Neural-network predictions for materials that may not exist.

Task: estimate the ML-r2SCAN+rVV10 on a learned potential's paths result for Be vacancy migration in Al2 As4 Be1 Si1 (Pc, #7) (ion charge: 3, path: the easiest).
Answer: migration energy ΔE$_m$ 1.9 eV

Task: estimate the ML-r2SCAN+rVV10 on a learned potential's paths result for S vacancy migration in As1 Cs1 Hf1 S1 (P2$_1$/m, #11) (ion charge: -2, path: the easiest).
Answer: migration energy ΔE$_m$ 1.6 eV

Q: What does ML-r2SCAN+rVV10 on a learned potential's paths give for In vacancy migration in indium phosphide (F$\bar{4}$3m, #216) (ion charge: 3, path: the easiest)?
A: The migration energy ΔE$_m$ is 1.6 eV.

Q: What does ML-HSE06 on a learned potential's paths give for Cu diffusing interstitially in Ce5 Cu2 O16 Th2 (Fddd, #70) (ion charge: 1, path: the easiest)?
A: The migration energy ΔE$_m$ is 0.7 eV.

Q: What does ML-r2SCAN on a learned potential's paths give for V migration by the vacancy mechanism in Cu6TaVSe8 (P-4m2) (charge: 2, path: the easiest)?
A: The migration energy ΔE$_m$ is 1.9 eV.

Task: estimate the ML-r2SCAN on a learned potential's paths result for Ga vacancy migration in Ga1 Zr1 (I4$_1$/amd, #141) (path: the easiest).
Answer: migration energy ΔE$_m$ 0.9 eV

Q: What does ML-r2SCAN+rVV10 on a learned potential's paths give for O vacancy migration in I1 Li1 O6 Pb2 (P2, #3) (ion charge: -2, path: the easiest)?
A: The migration energy ΔE$_m$ is 0.6 eV.

Q: What does ML-HSE06 on a learned potential's paths give for O vacancy migration in scandium tantalate (P2/c, #13) (ion charge: -2, path: the easiest)?
A: The migration energy ΔE$_m$ is 1.2 eV.

Task: estimate the ML-r2SCAN on a learned potential's paths result for B vacancy migration in scandium diboride (P6/mmm, #191) (path: the easiest).
Answer: migration energy ΔE$_m$ 2.3 eV

Task: estimate the ML-r2SCAN+U on a learned potential's paths result for Sr migration by the vacancy mechanism in Sr2InSbO6 (C2/m) (charge: 2, path: the easiest).
Answer: migration energy ΔE$_m$ 3.0 eV

Q: What does ML-r2SCAN on a learned potential's paths give for O vacancy migration in Ir1 O16 Ru7 (Immm, #71) (path: the easiest)?
A: The migration energy ΔE$_m$ is 1.9 eV.

Q: What does ML-r2SCAN on a learned potential's paths give for Au vacancy migration in Au2 Cd1 O4 (Fddd, #70) (ion charge: 2, path: the easiest)?
A: The migration energy ΔE$_m$ is 1.5 eV.

Task: estimate the ML-r2SCAN+rVV10 on a learned potential's paths result for Cd vacancy migration in As4 Cd1 Ga2 Sn1 (I$\bar{4}$2m, #121) (ion charge: 2, path: the easiest).
Answer: migration energy ΔE$_m$ 1.8 eV

Q: What does ML-HSE06 on a learned potential's paths give for Sn diffusing interstitially in Ge1 O4 Sn1 (I$\bar{4}$m2, #119) (ion charge: 4, path: the easiest)?
A: The migration energy ΔE$_m$ is 1.1 eV.

Task: estimate the ML-r2SCAN on a learned potential's paths result for Cu migration by the interstitial mechanism in Cu2ZnTiS4 (Pmn21) (charge: 1, path: the easiest).
Answer: migration energy ΔE$_m$ 0.2 eV

Q: What does ML-HSE06 on a learned potential's paths give for Rb vacancy migration in rubidium uranyl nitrate (C2/c, #15) (ion charge: 1, path: the easiest)?
A: The migration energy ΔE$_m$ is 1.2 eV.